ML-r²SCAN+rVV10 with HSE06 band edges predicts that the LaOCl(001)/BaF2(111) heterojunction has a VBO (LaOCl relative to BaF2) of 1.9 eV.
ML-r²SCAN+rVV10 with HSE06 band edges predicts that the Sr3P4(100)/BaNiO3(11-20) heterojunction has a VBO (Sr3P4 relative to BaNiO3) of 2.3 eV.
ML-r²SCAN+rVV10 with HSE06 band edges gives the BAsO4(100)/CuInSe2(110) heterojunction, coincidence cell 2 a VBO (BAsO4 relative to CuInSe2) of -5.5 eV.
ML-r²SCAN+rVV10 with HSE06 band edges predicts that the OsAs2(101)/BaWO4(001) heterojunction has a VBO (OsAs2 relative to BaWO4) of 3.9 eV.